Estimated by a model fitted to DFT

| compound | space group | case | functional | remark | result |
|---|---|---|---|---|---|
| monoclinic HfO2 | - | N at an O site next to a Sn atom occupying a Hf site | ML-predicted HSE06 | shallow levels aren't counted | energy of the +2/-1 transition above the valence band top 1.74 eV |
| monoclinic ZrO2 | P21/c | Ag on Zr's site next to interstitial F | ML-HSE06 | shallow levels aren't counted | transition level above valence band (+1/0) 0.31 eV |